Estimates for ideal, clean interfaces

formula & theory & remark & result \\
\hline
tetragonal AgIn5Se8 (001)/cubic RbGeI3 (100) interface & ML-estimated r2SCAN+rVV10 & - & work per unit area to separate the interface into two free surfaces 0.2 J m-2 \\
I4/mcm Co2B(211) on Fm-3m DyH2(111) & ML-estimated r2SCAN+rVV10 & - & work per unit area to separate the interface into two free surfaces 2.6 J m-2 \\
Im-3m W(111) on Fd-3m MgCu2(111) & ML-estimated r2SCAN+rVV10 & - & work per unit area to separate the interface into two free surfaces 3.9 J m-2 \\
kagome CoSn (20-21)/tetragonal RbAlF4 (100) interface & ML-estimated r2SCAN+rVV10 & this method failed a lab check: work of separation & work per unit area to separate the interface into two free surfaces 0.3 J m-2 \\
orthorhombic Pt2Ge3 (100)/CsCl-type ThTe (110) interface & ML-estimated r2SCAN+rVV10 & - & work per unit area to separate the interface into two free surfaces 2.3 J m-2 \\
P63/mmc Ru(0001) on P-6m2 LiPd(10-10) & ML-estimated r2SCAN+rVV10 & - & work per unit area to separate the interface into two free surfaces 3.7 J m-2 \\
orthorhombic YGe (001)/monoclinic Ta6S (100) interface & ML-estimated r2SCAN+rVV10 & - & work per unit area to separate the interface into two free surfaces 2.3 J m-2 \\
rhombohedral Ti2O3 (0001)/rhombohedral Al4C3 (0001) interface & ML-estimated r2SCAN+rVV10 & this method failed a lab check: work of separation & work per unit area to separate the interface into two free surfaces 1.6 J m-2 \\
Pmmn CuTe(001) on C2/m HgCdO2(100) & ML-estimated r2SCAN+rVV10 & this method failed a lab check: work of separation & work per unit area to separate the interface into two free surfaces 0.4 J m-2 \\
fcc Co (100)/tetragonal Rb2CaH4 (001) interface & ML-estimated r2SCAN+rVV10 & this method failed a lab check: work of separation & work per unit area to separate the interface into two free surfaces 0.7 J m-2 \\
Fm-3m ScAs(100) on I41/a BaMoO4(001) & ML-estimated r2SCAN+rVV10 & this method failed a lab check: work of separation & work per unit area to separate the interface into two free surfaces 1.2 J m-2 \\
hexagonal Pt2B (10-10)/hexagonal BaAg5 (0001) interface & ML-estimated r2SCAN+rVV10 & - & work per unit area to separate the interface into two free surfaces 2.5 J m-2 \\
hexagonal WC (11-20)/fcc Pt (100) interface & ML-estimated r2SCAN+rVV10 & - & work per unit area to separate the interface into two free surfaces 5.7 J m-2 \\
cubic CoSi (111)/cubic Ti2C (111) interface & ML-estimated r2SCAN+rVV10 & - & work per unit area to separate the interface into two free surfaces 5.2 J m-2 \\
L12 HfIr3 (100)/rhombohedral B6P (01-12) interface & ML-estimated r2SCAN+rVV10 & this method failed a lab check: work of separation & work per unit area to separate the interface into two free surfaces 4.5 J m-2 \\
Mo (110)/Nb-terminated Nb2AlC (0001) & ML-estimated r2SCAN+rVV10 & this method has passed no lab check, and failed one on pairs that react & reversible work per unit area to separate the interface into two free surfaces 5.4 J m-2 \\
cubic MgPd (110)/chalcopyrite AgGaTe2 (101) interface & ML-estimated r2SCAN+rVV10 & this method failed a lab check: work of separation & work per unit area to separate the interface into two free surfaces 1.3 J m-2 \\
tetragonal MnPd (101)/cubic SrPd2 (111) interface & ML-estimated r2SCAN+rVV10 & - & work per unit area to separate the interface into two free surfaces 2.3 J m-2 \\
CsCl-type TmTl (111)/tetragonal CuAlS2 (103) interface & ML-estimated r2SCAN+rVV10 & this method failed a lab check: work of separation & work per unit area to separate the interface into two free surfaces 2.1 J m-2 \\
Y (0001)/Sr-terminated SrZrO3 (101) & ML-estimated r2SCAN+rVV10 & this method failed a lab check: a work of adhesion's change between two substrates & reversible work per unit area to separate the interface into two free surfaces 1.4 J m-2 \\
cubic CoSi2 (110)/cubic ZrRh3 (100) interface & ML-estimated r2SCAN+rVV10 & - & work per unit area to separate the interface into two free surfaces 4.5 J m-2 \\
MoSi2-type TaNi2 (112)/cubic InSb (110) interface & ML-estimated r2SCAN+rVV10 & this method failed a lab check: work of separation & work per unit area to separate the interface into two free surfaces 2.2 J m-2 \\
tetragonal Ba3In2O6 (001)/tetragonal PbTiO3 (210) interface & ML-estimated r2SCAN+rVV10 & - & work per unit area to separate the interface into two free surfaces 1.5 J m-2 \\
P-62m TaN(10-11) on Cmcm TiSi2(021) & ML-estimated r2SCAN+rVV10 & - & work per unit area to separate the interface into two free surfaces 2.6 J m-2 \\
fcc Cu (100)/tetragonal CuAlSe2 (101) interface & ML-estimated r2SCAN+rVV10 & this method failed a lab check: work of separation & work per unit area to separate the interface into two free surfaces 1.5 J m-2 \\
antifluorite Rh2P (110)/tetragonal Ba2ZnN2 (001) interface & ML-estimated r2SCAN+rVV10 & this method failed a lab check: work of separation & work per unit area to separate the interface into two free surfaces 1.3 J m-2 \\
hexagonal MoC (10-10)/half-Heusler ThNiSn (110) interface & ML-estimated r2SCAN+rVV10 & this method failed a lab check: work of separation & work per unit area to separate the interface into two free surfaces 3.3 J m-2 \\
hexagonal Ti (0001)/orthorhombic CaTi2O4 (001) interface & ML-estimated r2SCAN+rVV10 & - & work per unit area to separate the interface into two free surfaces 3.1 J m-2 \\
cubic ThN (100)/cubic Fe (110) interface & ML-estimated r2SCAN+rVV10 & - & work per unit area to separate the interface into two free surfaces 2.7 J m-2 \\
CsCl-type NdCd (100)/orthorhombic VB (001) interface & ML-estimated r2SCAN+rVV10 & - & work per unit area to separate the interface into two free surfaces 3.4 J m-2 \\
C40 TaGe2 (0001)/tetragonal FePt (001) interface & ML-estimated r2SCAN+rVV10 & - & work per unit area to separate the interface into two free surfaces 4.5 J m-2 \\
NiAl(110) on Mg-ended MgB2(0001) (aluminium diboride structure) & ML-estimated r2SCAN+rVV10 & this method has passed no lab check, and failed one on pairs that react & reversible work per unit area to separate the interface into two free surfaces 2.6 J m-2 \\